Compound, Symmetry, Theory, Modulus of elasticity in shear [GPa]
trigonal Th₂CsAs₃, P3̄m1, ML-r2SCAN, 27.5
monoclinic BeRu₆Si₁₂, C2/m, ML-r2SCAN, 127